{"compound": "TiSiO3", "space_group": "P-31m", "method": "ML-r²SCAN", "CBM effective mass [m_e]": 3}
{"compound": "NaAlO2", "space_group": "P63/mmc", "method": "ML-r²SCAN", "CBM effective mass [m_e]": 0.4}
{"compound": "P4/mmm TiAlN2(001) [rock salt (100)] on top of Immm RbO(001)", "method": "ML-r²SCAN+rVV10", "remark": "this method failed a lab check", "work of separation per unit area [J/m²]": 0.2}
{"compound": "Zr4VO8 (zirconium vanadium oxide)", "space_group": "C2", "system": "neutral O vacancy (Vac_O), O-rich", "method": "ML-r²SCAN", "formation energy E_f [eV]": 6.1}
{"compound": "Sc2NiSi3", "space_group": "P6/mmm", "method": "ML-HSE", "predicted E_gap [eV]": 0.0}
{"compound": "LaAlO3 (lanthanum aluminum oxide)", "space_group": "Pnma", "system": "O vacancy (V_O) diffusion, ion charge: -2, path: the easiest", "method": "ML-r²SCAN on a learned potential's paths", "activation energy for migration [eV]": 0.5}
{"compound": "Ba7Hf(BiO3)6", "space_group": "R-3", "system": "at 300 K", "method": "ML-r²SCAN", "monoisotopic lattice thermal conductivity [W/(m·K)]": 1.0}
{"compound": "BaSrZnAs2", "space_group": "Cmc21", "method": "ML-HSE", "predicted E_gap [eV]": 1.0}
{"compound": "Sr10Mg3Tc3", "space_group": "P4/mmm", "method": "ML-r²SCAN+rVV10", "shear elastic modulus [GPa]": 12}
{"compound": "Ba0.5Ca0.5Zr0.5Hf0.5O3/LaScO3 on PrScO3(001)", "method": "an ML model of a dielectric-dependent hybrid+SOC", "remark": "this method failed a lab check", "valence band lineup (Ba0.5Ca0.5Zr0.5Hf0.5O3 measured from LaScO3) [eV]": -0.6}
{"compound": "non-crystalline silicon-selenium-sulfur (4 at.% Si, 83 at.% Se and 13 at.% S)", "method": "ML-r²SCAN+D3", "remark": "a learned potential made the glass", "per-atom formation energy [eV atom⁻¹]": 0.0}
{"compound": "ReAlGe (rhenium aluminum germanide)", "space_group": "P4/nmm", "method": "ML-r²SCAN+rVV10", "bulk modulus [GPa]": 206}